The numbers that follow are not calculations or measurements: all are machine-learned estimates of what the specified method would give. Some random noise has been added.

For the B monovacancy and a single Nb atom replacing B side by side in BN (P63/mmc) (remark: all defects neutral), the ML-HSE06 defect-defect binding energy is 7.1 eV.
The table lists the ML-HSE06 binding energy for Sb on the O sublattice and S at a site normally held by O side by side in Sc2O3 (Ia-3) (remark: all defects neutral) as 0.6 eV.
Using ML-HSE06, we find that the pairwise binding energy for a single F interstitial next to one La atom in place of a host Zn atom in ZnSe (remark: all defects neutral) is 3.1 eV.
The predicted pairwise binding energy for tetragonal SrTiO3 with Mo substituting for Sr sitting right next to Ge at a site normally held by Ti (remark: all defects neutral), using ML-HSE06, is 0.1 eV.
According to ML-HSE06, the neutral-pair binding energy (positive when the pair is more stable than its separate neutral parts) for a single N atom replacing O directly beside one S atom in place of a host O atom in Ga2O3 equals -0.7 eV.
Entry for a single S atom replacing C and the Ag_Si substitutional defect on neighbouring sites in SiC (F-43m): ML-HSE06 pair dissociation energy (energy needed to split the neutral pair into isolated neutral defects) = 3.32 eV.
For the neutral-state binding energy of Ti at an interstitial site immediately neighbouring a single F atom replacing S in WS2 (P63/mmc), ML-HSE06 yields 1.17 eV.
If you need the defect-defect binding energy for the 1NN complex of substitutional Hf on the Ga site with substitutional Al on the Ga site in zinc-blende GaSb (remark: all defects neutral), ML-HSE06 gives about 0.4 eV.
In this work, the pairwise binding energy for the nearest-neighbour pair of the Ta_W substitutional defect and a single As atom replacing S in bulk 2H-WS2 (remark: all defects neutral) at the ML-HSE06 level is 0.04 eV.
The ML-HSE06 number for the binding energy (separated minus paired, all defects neutral) of bixbyite In2O3 with Nb occupying one In site sitting right next to an extra Ta atom between lattice sites is -0.5 eV.
